Approximate values from a learned model

Mg<sub>4</sub>TeSe<sub>2</sub>S (Pmn2<sub>1</sub>) / ML-DFT-r2SCAN / shear modulus: 16.9 GPa
CuSeO4 (C2/c) / ML-DFT-r2SCAN / hole mass: 6.7 m_e
Ba2CaSn3O9 (Cmm2), (310) surface, from the bulk band edges / ML-DFT-HSE06 / ionization energy: 6.47 eV
AuHf4Re11 (Pm-3m) / ML-DFT-r2SCAN / bulk modulus: 289 GPa
MgSbGa5 (P4/mmm) / ML-DFT-r2SCAN / bulk modulus: 52 GPa
Sr<sub>3</sub>Pb<sub>4</sub>Cu<sub>2</sub>S<sub>8</sub> (P-1) / ML-DFT-r2SCAN / formation energy: -1.18 eV/atom
melt-quenched amorphous Hf<sub>0.49</sub>Si<sub>0.4</sub>Mg<sub>0.11</sub>O<sub>x</sub> / ML-r2SCAN with HSE06's shift (remark: a learned potential made the glass; this method failed a lab check) / estimated Tauc gap: 5.92 eV
Na<sub>4</sub>Tl<sub>2</sub>Co<sub>3</sub>Te<sub>6</sub>S<sub>12</sub> (P2<sub>1</sub>) / ML-DFT-r2SCAN / shear modulus: 9.5 GPa
BaMgNiF<sub>6</sub> (P-31c), neutral V<sub>F</sub>, F-rich limit / ML-r2SCAN+U / formation energy: 6.05 eV
thallium tungstate (Pnma) / ML-r2SCAN, quasi-harmonic to first order / mean linear thermal expansion at 300 K by r2SCAN: 22.6 10⁻⁶/K
Sc<sub>5</sub>RuGa<sub>2</sub> (Pbam) / ML-DFT-r2SCAN / formation energy: -0.56 eV/atom
film of Nb(110) (Im-3m) on Ta<sub>3</sub>N<sub>5</sub>(001) (Cmcm), coincidence cell 2 / ML-r2SCAN+rVV10 with HSE06 band edges (remark: this method failed a lab check) / electron barrier: 0.04 eV